Surrogate-model predictions

{"formula": "hexagonal Co(10-11)/TmMg(100) junction", "xc": "ML-r²SCAN+rVV10", "ideal work of separation [J m⁻²]": 3.33}
{"formula": "Ba2CaWO6(001)/KDyS2(10-14) junction", "xc": "ML-r²SCAN+rVV10", "ideal work of separation [J m⁻²]": 1.2}
{"formula": "CoSn2(110)/In2Si2O7(010) junction", "xc": "ML-r²SCAN+rVV10", "remark": "this method failed a lab check: work of separation", "ideal work of separation [J m⁻²]": 1.54}
{"formula": "Mo(110)/ZrTe2(0001) junction", "xc": "ML-r²SCAN+rVV10", "ideal work of separation [J m⁻²]": 1.64}
{"formula": "Zr5Ge3(10-10)/GaAs(110) junction", "xc": "ML-r²SCAN+rVV10", "remark": "this method failed a lab check: work of separation", "ideal work of separation [J m⁻²]": 2.43}
{"formula": "ZrH2(101)/CoAl(110) junction", "xc": "ML-r²SCAN+rVV10", "ideal work of separation [J m⁻²]": 2.71}
{"formula": "LaYO3(110)/MgNb2O6(100) junction", "xc": "ML-r²SCAN+rVV10", "ideal work of separation [J m⁻²]": 1.65}
{"formula": "P4/mcc TaTe4(100) on R-3m HgIn(10-14)", "xc": "ML-r²SCAN+rVV10", "ideal work of separation [J m⁻²]": 0.75}
{"formula": "Cmcm TaB(111) on Fd-3m C(111)", "xc": "ML-r²SCAN+rVV10", "remark": "this method failed a lab check: work of separation", "ideal work of separation [J m⁻²]": 5.65}
{"formula": "InTe(100)/cubic GeTe(111) junction", "xc": "ML-r²SCAN+rVV10", "remark": "this method failed a lab check: work of separation", "ideal work of separation [J m⁻²]": 0.49}
{"formula": "Cu15Si4(100)/MoP(10-10) junction", "xc": "ML-r²SCAN+rVV10", "ideal work of separation [J m⁻²]": 2.39}
{"formula": "Pbam Ru5Si3(110) on Fm-3m Al(110)", "xc": "ML-r²SCAN+rVV10", "ideal work of separation [J m⁻²]": 4.35}
{"formula": "KMgH3(110)/BiAlO3(11-20) junction", "xc": "ML-r²SCAN+rVV10", "ideal work of separation [J m⁻²]": 2.16}
{"formula": "CsAgO(100)/LuVO4(110) junction", "xc": "ML-r²SCAN+rVV10", "ideal work of separation [J m⁻²]": 0.73}
{"formula": "ZrTe(10-11)/Ag2O3(010) junction", "xc": "ML-r²SCAN+rVV10", "remark": "this method failed a lab check: work of separation", "ideal work of separation [J m⁻²]": 9.03}
{"formula": "Ho(10-11)/Hf(0001) junction", "xc": "ML-r²SCAN+rVV10", "ideal work of separation [J m⁻²]": 2.89}